Calculated results with some random noise added

[approximate HSE06] HfO2 (Pca21), first-neighbour pair formed by a single F atom replacing O and the O interstitial (remark: F_O–O_i(-1) has rearranged away from the named sites): binding energy (positive if they attract) (F_O(+1) + O_i(-2) → F_O–O_i(-1)) = 0.61 eV
[approximate HSE06] α-Al2O3, substitutional nitrogen on the oxygen sublattice next to a vacancy on the oxygen site: binding energy (attraction positive) for N_O(0) + v_O(+2) → N_O–v_O(+2) = 0.17 eV
[approximate HSE06] silicon, complex of a Pt_Si substitution and sulfur on the silicon site: pair binding energy at total charge 0 = 1.55 eV